Surrogate-model predictions for known or invented materials

Na3As(0001) (P63/mmc) contacted by NbN(10-10) (P-6m2) | ML-r2SCAN+rVV10 with HSE06 band edges (remark: this method failed a lab check) | Schottky barrier height for electrons: 0.61 eV
Li2S(111) (Fm-3m) contacted by VNi3(112) (I4/mmm) | ML-r2SCAN+rVV10 with HSE06 band edges (remark: this method failed a lab check) | Schottky barrier height for electrons: 1.23 eV
Mg3NF3(100) (Pm-3m) contacted by SrRuO3(101) (Pnma) | ML-r2SCAN+rVV10 with HSE06 band edges (remark: this method failed a lab check) | Schottky barrier height for electrons: 3.22 eV
ZnSiN2(010) (Pna21) contacted by Ta(110) (Im-3m) | ML-r2SCAN+rVV10 with HSE06 band edges (remark: this method failed a lab check) | Schottky barrier height for electrons: 1.89 eV
HfS2(0001) (P-3m1) contacted by Ti2AlN(0001) (P63/mmc) | ML-r2SCAN+rVV10 with HSE06 band edges (remark: this method failed a lab check) | Schottky barrier height for electrons: 0.22 eV
Pm-3m ScAl3(100) on Pm-3m Ca3BiN(100) | ML-r2SCAN+rVV10 with HSE06 band edges (remark: this method failed a lab check) | Schottky barrier height for electrons: 0.62 eV
CuBS2(103) (I-42d) contacted by Ga(111) (Cmce) | ML-r2SCAN+rVV10 with HSE06 band edges (remark: this method failed a lab check) | Schottky barrier height for electrons: 1.47 eV
SiSe2(010) (Ibam) contacted by TiGe2(111) (Fddd) | ML-r2SCAN+rVV10 with HSE06 band edges (remark: this method failed a lab check) | Schottky barrier height for electrons: 0.73 eV
CdS(100) (F-43m) contacted by BaNb4O6(001) (P4/mmm) | ML-r2SCAN+rVV10 with HSE06 band edges (remark: this method failed a lab check) | Schottky barrier height for electrons: -0.20 eV
AlO2H(100) (Pnma) contacted by TiN(100) (Fm-3m) | ML-r2SCAN+rVV10 with HSE06 band edges (remark: this method failed a lab check) | Schottky barrier height for electrons: 2.18 eV
Fm-3m TbAs(100) on I-43d Sc4C3(100) | ML-r2SCAN+rVV10 with HSE06 band edges (remark: this method failed a lab check; 4f levels left out) | Schottky barrier height for electrons: 0.98 eV
Gd3GaO6(110) (Cmc21) contacted by NbAu2(11-20) (P6/mmm) | ML-r2SCAN+rVV10 with HSE06 band edges (remark: this method failed a lab check; 4f levels left out) | Schottky barrier height for electrons: 1.99 eV